Task: estimate the ML model of a learned potential result for amorphous Si–Al–O–N (19.4 at.% Si, 19.4 at.% Al, 48.4 at.% O and 12.9 at.% N).
Answer: density 2.71 g/cm³

Q: What does an ML model of a learned potential give for amorphous SiSeS (atomic ratio Si:Se:S = 18:36:46)?
A: The density is 2.54 g/cm³.

Task: estimate the ML model of a learned potential result for amorphous As oxynitride with 32% N.
Answer: density 3.97 g/cm³

Q: What does an ML model of a learned potential give for amorphous GaGeSiS (atomic ratio Ga:Ge:Si:S = 24:46:26:4)?
A: The density is 4.46 g/cm³.